Estimates for ideal, clean interfaces

We ran surrogate r2SCAN+rVV10 on Ti5Si4 (101) (P41212)/V3Ge (100) (Pm-3n) and found that its ideal work of separation is 3.89 J/m^2. When Au (110) (Fm-3m)/RuIn3 (101) (P42/mnm) is calculated with surrogate r2SCAN+rVV10 (remark: this method failed a lab check: work of separation), the ideal work of separation is 2.62 J/m^2. We ran surrogate r2SCAN+rVV10 on Ru5Si3 (110) (Pbam)/Co2AlSi2 (01-11) (P-3m1) and found that its ideal work of separation is 4.49 J/m^2. We ran surrogate r2SCAN+rVV10 on InNbO4 (110) (P2/c)/PbSe (110) (Fm-3m) and found that its ideal work of separation is 0.71 J/m^2. We ran surrogate r2SCAN+rVV10 on Fm-3m HoS(100) on P-3m1 Co2AlSi2(01-11) and found that its ideal work of separation is 1.78 J/m^2. When Ag3Sn (021) (Pmmn)/TlAgTe (101) (Pnma) is calculated with surrogate r2SCAN+rVV10 (remark: this method failed a lab check: work of separation), the ideal work of separation is 0.87 J/m^2. We ran surrogate r2SCAN+rVV10 on Pm-3n Nb3Pt(100) on P63/mmc NiSb(10-10) and found that its ideal work of separation is 3.16 J/m^2. We ran surrogate r2SCAN+rVV10 on the CoAl (110)–Li2O (111) interface (remark: this method failed a lab check: a work of adhesion's change between two substrates) and found that its ideal work of separation is 0.62 J/m^2. We ran surrogate r2SCAN+rVV10 on V3Sn (100) (Pm-3n)/SrTl (111) (Pm-3m) and found that its ideal work of separation is 1.94 J/m^2. We ran surrogate r2SCAN+rVV10 on C2/m Ni3Sn4(100) on P63/mmc Be(0001) and found that its ideal work of separation is 2.66 J/m^2. We ran surrogate r2SCAN+rVV10 on ThN (100) (Fm-3m)/V2C (111) (Pbcn) and found that its ideal work of separation is 2.67 J/m^2. When LuPd (110) (Pm-3m)/YH2 (110) (Fm-3m) is calculated with surrogate r2SCAN+rVV10, the ideal work of separation is 1.65 J/m^2.